Machine-learning estimates, not calculations

film of cubic TiC(100) on cubic Cu3NbSe4(100) by surrogate r²SCAN+rVV10 (remark: this method failed a lab check: work of separation) => separation work 0.88 J m⁻²
CuZn(110) on Nb-ended NbB2(0001) (aluminium diboride structure) by surrogate r²SCAN+rVV10 (remark: this method has passed no lab check, and failed one on pairs that react) => ideal work of separation (W_sep) 3.97 J m⁻²
film of orthorhombic Y3Ge5(001) on α-Pa(101) by surrogate r²SCAN+rVV10 => separation work 2.85 J m⁻²
film of fcc Pd(111) on rhombohedral NiS(10-11) by surrogate r²SCAN+rVV10 => separation work 2.53 J m⁻²
I41md TaP(103) on Fm-3m NbC(100) by surrogate r²SCAN+rVV10 => separation work 1.66 J m⁻²
film of monoclinic MoO2(100) on hexagonal Sr(0001) by surrogate r²SCAN+rVV10 => separation work 2.2 J m⁻²
CoAl(110)/V-terminated V2AlC(0001) (211 MAX type) interface by surrogate r²SCAN+rVV10 (remark: this method has passed no lab check, and failed one on pairs that react) => ideal work of separation (W_sep) 4.88 J m⁻²
film of hexagonal Ho(0001) on Mn5Si3-type Y5Si3(10-10) by surrogate r²SCAN+rVV10 => separation work 2.49 J m⁻²
film of tetragonal TaMoN(001) on tetragonal KInTe2(211) by surrogate r²SCAN+rVV10 (remark: this method failed a lab check: work of separation) => separation work 0.8 J m⁻²
film of Heusler Co2FeSi(110) on tetragonal Nb4O5(100) by surrogate r²SCAN+rVV10 => separation work 3.78 J m⁻²
P6/mmm HfB2(0001) on I4/mcm Mo5Si3(101) by surrogate r²SCAN+rVV10 => separation work 4.93 J m⁻²
V(110)/Ta-terminated Ta2AlC(0001) (211 MAX type) interface by surrogate r²SCAN+rVV10 (remark: this method has passed no lab check, and failed one on pairs that react) => ideal work of separation (W_sep) 5.24 J m⁻²
film of rhombohedral SrSn2As2(0001) on monoclinic SrGa4O7(110) by surrogate r²SCAN+rVV10 (remark: this method failed a lab check: work of separation) => separation work 0.63 J m⁻²
film of tetragonal Mo3B2(100) on zinc-blende ZnTe(110) by surrogate r²SCAN+rVV10 (remark: this method failed a lab check: work of separation) => separation work 2.18 J m⁻²
P6422 TaSi2(10-10) on P6/mmm NbB2(0001) by surrogate r²SCAN+rVV10 => separation work 4.46 J m⁻²
film of cubic Cu3Au(100) on Heusler Co2FeGa(100) by surrogate r²SCAN+rVV10 => separation work 3.56 J m⁻²
film of bcc Ra(110) on rhombohedral HgIn(11-20) by surrogate r²SCAN+rVV10 => separation work 1.44 J m⁻²
Hf(0001)/NbSi2(0001) (C40 type) interface by surrogate r²SCAN+rVV10 (remark: this method has passed no lab check, and failed one on pairs that react) => ideal work of separation (W_sep) 4.29 J m⁻²
film of fluorite-type NiSi2(110) on orthorhombic V2B3(010) by surrogate r²SCAN+rVV10 => separation work 3.94 J m⁻²
film of CsCl-type PrHg(111) on tetragonal Ni2B(110) by surrogate r²SCAN+rVV10 => separation work 3.13 J m⁻²
film of rhombohedral LaAlO3(10-14) on wolframite InNbO4(110) by surrogate r²SCAN+rVV10 => separation work 2.1 J m⁻²
film of cubic FeCo(110) on trigonal La2O3(01-11) by surrogate r²SCAN+rVV10 (remark: this method failed a lab check: work of separation) => separation work 1.41 J m⁻²
film of hexagonal Zr5Ge3(10-10) on orthorhombic PtO2(010) by surrogate r²SCAN+rVV10 (remark: this method failed a lab check: work of separation) => separation work 5.9 J m⁻²
Cmcm CaSO4(010) on P212121 Ag2GeO3(001) by surrogate r²SCAN+rVV10 => separation work 0.6 J m⁻²